A fitted model's guesses for materials that may not exist (not calculations).

When the (001) surface of Ti3AuSb5 [P-1] is calculated with ML-r²SCAN+rVV10, the work function is 4.61 eV.
When C2/m In2Ge2O7(010) on P3221 SiO2(10-11), fit 2 is calculated with ML-r²SCAN+rVV10 (remark: this method failed a lab check), the ideal work of separation (W_sep) is 2.56 J m⁻².
When the c-BN(001)/PdSn₃ interface is calculated with ML-r²SCAN with HSE06 band edges (remark: this method failed a lab check), the n-type Schottky barrier height is 3.29 eV.
We ran ML-r²SCAN on a crystalline Os gate on a-ZrO₂, with 7 interfacial O atoms per nm² (remark: a learned potential made the glass; this method failed a lab check) and found that its EWF is 5.44 eV.
We ran ML-HSEsol on Cs2Ba3Mo3Re2O20 [I41/a] and found that its predicted band gap is 4.71 eV.
When La3In3Se2S4O3 [P1] is calculated with ML-r²SCAN, the shear modulus μ is 30.4 GPa.
We ran ML-r²SCAN on Sn₃Rh₄Al(103) [I4₁/amd] and found that its surface energy σ is 1.29 J m⁻².
When Cs₃NpSc₃Cl₉F₇ [Pn3̄m] is calculated with ML-r²SCAN+rVV10 (remark: without LO-TO splitting), the highest phonon wavenumber at q = 0 (without LO–TO splitting) is 523 cm^-1.
When Ga₄O₅(0001) [R3̄m] is calculated with ML-r²SCAN, the ionization potential (IP) is 6.25 eV.
We ran ML-r²SCAN on Fe₃PtB₂ [P1̄] and found that its predicted band gap is 0.00 eV.
We ran ML-r²SCAN+rVV10 with HSE06 band edges on hexagonal PtSn(101̄1) deposited on hexagonal LiO(101̄2) (remark: this method failed a lab check) and found that its n-type Schottky barrier height is 2.06 eV.
We ran ML-r²SCAN on Sr3Ni4Si4 [Immm] and found that its plasma energy ħω_p is 3.66 eV.